Estimated by a model fitted to DFT

According to estimated HSE06, a complex of scandium in place of one silicon atom and a sodium atom at an interstitial site in 4H-SiC [P63mc] has a charge-conserving binding energy for Sc_Si(0) + Na_i(+1) → Sc_Si–Na_i(+1) of 0.46 eV.
At the ML-estimated HSE06 level, the first-neighbour pair formed by O at an interstitial site and Sc on the Hf sublattice in Hf0.5Zr0.5O2 in hafnia's polar orthorhombic form, with Hf and Zr in alternate (001) planes shows a binding energy of the complex formed via Sc_Hf(-1) + O_i(0) → Sc_Hf–O_i(-1) of 0.26 eV.
According to surrogate DFT-HSE06, Sn on Si's site next to interstitial vanadium (V, which isn't a vacancy) in diamond cubic Si [Fd-3m] (remark: shallow levels aren't counted) has a (+2/+1) double donor level above the valence band of 0.4 eV.
At the ML-HSE06 level, Sc at a site normally held by B in the first coordination shell of Nb on the B sublattice in hexagonal BN shows an association energy for Nb_B(+1) + Sc_B(0) → Nb_B–Sc_B(+1) of 0.77 eV.
According to ML-estimated HSE06, a complex of Be replacing an In atom and a vacancy on the In site in bixbyite In2O3 has a binding energy (positive if they attract) (Be_In(0) + v_In(0) → Be_In–v_In(0)) of 1.2 eV.
According to surrogate r2SCAN, B on interstitial sites in the +3 charge state in GeO2 (α-quartz) has a migration enthalpy of 0.79 eV.
At the ML-estimated HSE06 level, the Ag_Ga-C_As complex in zinc-blende GaAs shows a binding energy for E_F pinned at the valence band's top of 0.02 eV.
According to surrogate HSE06, the Sr_Hf-W_Hf complex in polar orthorhombic HfO2 (remark: shallow levels aren't counted) has a distance of the 0/-1 level below the conduction band of 2.66 eV.